# Neural-network predictions for materials that may not exist (not calculations)

ML-r²SCAN with HSE06's shift run on amorphous silicon-tellurium-selenium-sulfur (37 at.% Si, 9 at.% Te, 44 at.% Se and 10 at.% S) (remark: a learned potential made the glass; this method failed a lab check) finished: predicted optical gap E_opt from Tauc extrapolation = 2.25 eV
ML-r²SCAN with HSE06's shift run on a-Sr₂₀.₈B₁₆.₃La₇.₁O₅₅.₈ (remark: a learned potential made the glass; this method failed a lab check) finished: predicted optical gap E_opt from Tauc extrapolation = 5.51 eV
ML-r²SCAN with HSE06's shift run on amorphous Si79La16B5 oxynitride with 50% N (remark: a learned potential made the glass; this method failed a lab check) finished: predicted optical gap E_opt from Tauc extrapolation = 4.81 eV
ML-r²SCAN with HSE06's shift run on amorphous bismuth-silicon-arsenic-sulfur (23 at.% Bi, 27 at.% Si, 26 at.% As and 24 at.% S) (remark: a learned potential made the glass; this method failed a lab check) finished: predicted optical gap E_opt from Tauc extrapolation = 0.93 eV
ML-r²SCAN with HSE06's shift run on amorphous tantalum-arsenic-sulfur (40 at.% Ta, 28 at.% As and 32 at.% S) (remark: a learned potential made the glass; this method failed a lab check) finished: predicted optical gap E_opt from Tauc extrapolation = 2.21 eV
ML-r²SCAN with HSE06's shift run on amorphous Ir78Y15Pb7 oxynitride with 24% N (remark: a learned potential made the glass; this method failed a lab check) finished: predicted optical gap E_opt from Tauc extrapolation = 3.06 eV
ML-r²SCAN with HSE06's shift run on a-Si0.96Sr0.04O1.001N0.64 (remark: a learned potential made the glass; this method failed a lab check) finished: predicted optical gap E_opt from Tauc extrapolation = 5.27 eV
ML-r²SCAN with HSE06's shift run on a-Si₃₄.₅Al₈.₁O₉.₈N₄₇.₆ (remark: a learned potential made the glass; this method failed a lab check) finished: predicted optical gap E_opt from Tauc extrapolation = 4.74 eV